{"compound": "SrCaAsN3", "space_group": "P-1", "system": "at 300 K", "method": "ML-r²SCAN", "lattice thermal conductivity without isotope scattering [W/m·K]": 3}
{"compound": "FeSc3O6", "space_group": "Pna21", "method": "ML-r2SCAN+U", "hole effective mass [mₑ]": 9}
{"compound": "SrCaCu3O5", "space_group": "Immm", "system": "temperature: 300", "method": "ML-r²SCAN", "Tr(κL)/3 of the isotopically pure material at 300 K (BTE, r2SCAN functional) [W/m·K]": 6}
{"compound": "CaSe(100) on rhombohedral Al2O3(01-12), lattice match 4", "method": "ML-r2SCAN+rVV10", "remark": "this method failed a lab check", "work of separation [J m-2]": 0.7}
{"compound": "AlGaN2(10-10) covered by MoB", "method": "ML-r2SCAN with HSE06 band edges", "remark": "this method failed a lab check", "Schottky barrier Φn [eV]": 1.8}
{"compound": "Cs2Te3", "space_group": "Cmc2_1", "system": "I atom occupying a Te lattice site (I_Te)", "method": "ML-r2SCAN+rVV10 with HSE06 band edges", "remark": "further charges may be stable", "(+/0) defect level above the top of the valence band [eV]": 0.7}
{"compound": "samarium oxybromide", "space_group": "P4/nmm", "system": "at 300 K", "method": "ML-r²SCAN", "lattice thermal conductivity without isotope scattering [W/m·K]": 6}
{"compound": "AcAl3", "space_group": "P6_3/mmc", "system": "(21-30) slab", "method": "ML-r²SCAN", "E_vac − EF [eV]": 3.0}
{"compound": "LaSc0.5Y0.5O3/KNbO3 on BaSn0.5Ti0.5O3(001)", "method": "an ML model of a dielectric-dependent hybrid with spin–orbit coupling", "remark": "this method failed a lab check", "valence band discontinuity ΔEv (positive if higher in the first layer) [eV]": -0.3}
{"compound": "zinc aluminate", "space_group": "Fd-3m", "method": "ML-r2SCANh", "total (electronic + ionic) dielectric constant": 9}
{"compound": "La2PdZn4Ge3", "space_group": "P-4m2", "method": "ML-r²SCAN", "plasma frequency ωp [eV]": 3.0}
{"compound": "MgTaPdIr", "space_group": "I-4m2", "method": "ML-r²SCAN", "shear modulus μ [GPa]": 77}
{"compound": "CoNi4Sb4Rh3", "space_group": "P6_3mc", "method": "ML-HSE", "estimated band gap [eV]": 0.0}
{"compound": "BiInO3(100) on GaP(110), lattice match 2", "method": "ML-r2SCAN+rVV10", "remark": "this method failed a lab check", "work of separation [J m-2]": 1.4}
{"compound": "RbZn4As3", "space_group": "P-4n2", "method": "ML-r²SCAN", "effective mass of electrons [mₑ]": 0.20}
{"compound": "amorphous Al0.65Y0.35O1.327N0.115", "method": "ML-r2SCAN with HSE06's shift", "remark": "a learned potential made the glass; this method failed a lab check", "estimated E_Tauc [eV]": 5.0}
{"compound": "CaZnO2", "space_group": "P3m1", "system": "As atom occupying an O lattice site (As_O)", "method": "ML-HSE", "remark": "further charges may be stable", "(0/−) defect level above the top of the valence band [eV]": 2.2}
{"compound": "CaCuZn2", "space_group": "Cmcm", "system": "Ca vacancy (V_Ca) diffusion, path: the easiest", "method": "ML-r2SCAN on a learned potential's paths", "diffusion barrier [eV]": 0.7}
{"compound": "Zn2Ge5O12", "space_group": "P2_12_12_1", "method": "ML-r²SCAN", "total (electronic + ionic) dielectric constant": 10}
{"compound": "CdCoSbS", "space_group": "R3m", "method": "ML-r2SCAN+rVV10", "remark": "without LO-TO splitting", "highest optical phonon frequency at Γ [cm^-1]": 341}
{"compound": "amorphous 58.2SiO2–39.8MgO–2Y2O3 (mol%)", "method": "ML-r²SCAN", "remark": "a learned potential made the glass", "ΔE_form [eV per atom]": -3.0}
{"compound": "manganese metasilicate", "space_group": "Pbcn", "system": "Ta atom occupying a Mn lattice site (Ta_Mn), in the growth that favours it most", "method": "ML-r2SCAN with HSE06 band edges", "remark": "further charges may be stable", "defect formation energy at mid-gap [eV]": 2.3}
{"compound": "ErFeO3 orthoferrite", "method": "ML-HSE", "clamped-ion dielectric permittivity ε(∞)": 4.9}
{"compound": "K2Ge(IO3)6", "space_group": "R-3", "system": "(01-15) slab, from the bulk band edges", "method": "ML-r2SCAN+rVV10", "VBM depth below vacuum [eV]": 7.0}
{"compound": "β-Al0.5In0.5GaO3/β-Al0.75Ga1.25O3 on β-Al0.25Ga1.75O3(010)", "method": "an ML model of a dielectric-dependent hybrid with spin–orbit coupling", "remark": "this method failed a lab check", "valence band discontinuity ΔEv (positive if higher in the first layer) [eV]": 0.2}
{"compound": "Zr3SnMo8O32", "space_group": "C2", "method": "ML-r2SCAN, with HSE06's ε∞", "total (electronic + ionic) dielectric constant": 13}
{"compound": "film of TiGe2(010) on ilmenite-type CaSnO3(0001)", "method": "ML-r2SCAN+rVV10 with HSE06 band edges", "remark": "this method failed a lab check", "Schottky barrier Φn [eV]": 2.1}
{"compound": "amorphous B67H33 (1.823 g/cc)", "method": "ML-r2SCAN+rVV10", "remark": "a learned potential made the glass", "elastic modulus (E) [GPa]": 163}
{"compound": "Zr9InB2N3", "space_group": "R3m", "method": "ML-r²SCAN", "bulk elastic modulus [GPa]": 151}
{"compound": "Sr4Eu12Y27Zr9B3C", "space_group": "Cmcm", "method": "ML-r²SCAN", "heat of formation [eV per atom]": 0.0}
{"compound": "SbICl3", "space_group": "Immm", "system": "(103) slab", "method": "ML-r2SCAN+rVV10", "surface formation energy [J m-2]": 0.1}
{"compound": "SrMg2(PO4)2", "space_group": "R-3", "system": "at 300 K", "method": "ML-r²SCAN", "lattice thermal conductivity without isotope scattering [W/m·K]": 2.7}